Estimated by a model fitted to DFT

We ran ML-predicted r2SCAN+rVV10 on YSi(111) on a MgSiAs2(110) substrate (remark: this method failed a lab check: work of separation) and found that its work of separation per unit area is 1.49 J m⁻². When ScPO4(100) on an InVO4(010) substrate is calculated with ML-predicted r2SCAN+rVV10, the work of separation per unit area is 1.89 J m⁻². We ran ML-predicted r2SCAN+rVV10 on Ti6O(0001) on a Ru(0001) substrate and found that its work of separation per unit area is 5.83 J m⁻². We ran ML-predicted r2SCAN+rVV10 on Nb(110) on a Hf5Si3(10-10) substrate and found that its work of separation per unit area is 4.19 J m⁻². We ran ML-predicted r2SCAN+rVV10 on Zr3Te(110) on a Na2Te(110) substrate (remark: this method failed a lab check: work of separation) and found that its work of separation per unit area is 1.21 J m⁻². We ran ML-predicted r2SCAN+rVV10 on orthorhombic SrZrO3(101) on a BaZrN2(001) substrate and found that its work of separation per unit area is 2.67 J m⁻². When the Ba(110)–BaF2(110) interface is calculated with ML-predicted r2SCAN+rVV10 (remark: this method failed a lab check: a work of adhesion's change between two substrates), the interface separation energy is 0.52 J m⁻². When Ti2AlC(0001) on a LiO(0001) substrate is calculated with ML-predicted r2SCAN+rVV10 (remark: this method failed a lab check: work of separation), the work of separation per unit area is 10.87 J m⁻². We ran ML-predicted r2SCAN+rVV10 on YbSi2(10-11) on a TiN(100) substrate and found that its work of separation per unit area is 1.16 J m⁻². When WC(10-10) on a Zr3Al3C5(0001) substrate is calculated with ML-predicted r2SCAN+rVV10, the work of separation per unit area is 3.9 J m⁻². We ran ML-predicted r2SCAN+rVV10 on CaGa2As2(10-14) on a RbO(011) substrate and found that its work of separation per unit area is 0.38 J m⁻². When Fm-3m Pd(110) on I-42d ZnGeAs2(100) is calculated with ML-predicted r2SCAN+rVV10 (remark: this method failed a lab check: work of separation), the work of separation per unit area is 2.95 J m⁻². When the NiAl(110)–TaN-ended Ta2N(11−21) interface is calculated with ML-predicted r2SCAN+rVV10 (remark: this method has passed no lab check, and failed one on pairs that react), the interface separation energy is 3.42 J m⁻². We ran ML-predicted r2SCAN+rVV10 on Tc(0001) on a NbTe4(110) substrate and found that its work of separation per unit area is 1.87 J m⁻². We ran ML-predicted r2SCAN+rVV10 on TmOI(001) on a Ge(110) substrate and found that its work of separation per unit area is 0.34 J m⁻². When LaRhO3(100) on a ScAlN2(110) [wurtzite (10-10)] substrate is calculated with ML-predicted r2SCAN+rVV10, the work of separation per unit area is 1.9 J m⁻². We ran ML-predicted r2SCAN+rVV10 on Ca5P3O12F(0001) on a BaMg2Bi2(0001) substrate and found that its work of separation per unit area is 0.91 J m⁻². We ran ML-predicted r2SCAN+rVV10 on P63/mcm Hf5Ge3(10-11) on P21/m In6S7(001) (remark: this method failed a lab check: work of separation) and found that its work of separation per unit area is 2.45 J m⁻². We ran ML-predicted r2SCAN+rVV10 on RuAl(110) on a Ti3B4(001) substrate and found that its work of separation per unit area is 4.1 J m⁻². When MgPd(110) on a Cu3Sn(001) substrate is calculated with ML-predicted r2SCAN+rVV10, the work of separation per unit area is 2.19 J m⁻². When the Rh(111)–Ta2B(101) interface is calculated with ML-predicted r2SCAN+rVV10 (remark: this method has passed no lab check, and failed one on pairs that react), the interface separation energy is 5.53 J m⁻². We ran ML-predicted r2SCAN+rVV10 on Ba3V2O8(0001) on a Na2Se(111) substrate and found that its work of separation per unit area is 0.58 J m⁻². When hexagonal NbN(10-12) on a NdMg2(100) substrate is calculated with ML-predicted r2SCAN+rVV10, the work of separation per unit area is 3.45 J m⁻². We ran ML-predicted r2SCAN+rVV10 on Cu3Au(111) on a RuO2(101) substrate and found that its work of separation per unit area is 1.81 J m⁻².